Compound; Space group; Theory; Longitudinal sound velocity [km s⁻¹]
InAl2N3; P42/mnm; ML-r2SCAN; 8.01